Output of a DFT surrogate for materials that may not exist

- Ba4Mn3S7(BS3) (space group Amm2): ML-r²SCAN+U (remark: without LO-TO splitting) highest phonon wavenumber at q = 0 (without LO–TO splitting) 929 cm-1
- P4/nmm PrOCl(001) on Fm-3m BiN(100): ML-r²SCAN+rVV10 with HSE06 band edges (remark: 4f levels left out) ΔE_v (PrOCl relative to BiN) -3.7 eV
- Li3NbS4(1 0 0) surface (space group P-43m): ML-r²SCAN ionization potential (IP) 5.3 eV
- Mg8Au2Ni (space group C2/m): ML-r²SCAN estimated band gap E_g 0.0 eV
- amorphous Ge21Se66Te13: an ML model of a learned potential mass density (ρ) 4.2 g cm⁻³
- MnFeTi(PO4)3 (space group R3c), at 300 K: ML-r²SCAN+U isotopically pure lattice thermal conductivity 2.5 W/m·K
- Ba3Sr9Au4N2(1 0 0) surface (space group F-43m): ML-r²SCAN work function Φ 2.5 eV
- La3Zr3Hg2At2F23 (space group P1): ML-r²SCAN+rVV10 estimated band gap E_g 1.9 eV
- MgMnTe2 (space group Pna21), absolute temperature 300 K: ML-r²SCAN isotopically pure lattice thermal conductivity 8 W/m·K
- C20H10F2N2O2 (space group P-1): ML-r²SCAN (remark: without LO-TO splitting) highest phonon wavenumber at q = 0 (without LO–TO splitting) 3153 cm-1
- R-3m HgIn(11-20) on P63/mmc AgAlO2(10-10): ML-r²SCAN+rVV10 (remark: this method failed a lab check) work per unit area to separate the interface into two free surfaces 0.8 J/m²
- SrSe(100)/MgAl2C2(0001) stack: ML-r²SCAN+rVV10 (remark: this method failed a lab check) work per unit area to separate the interface into two free surfaces 0.5 J/m²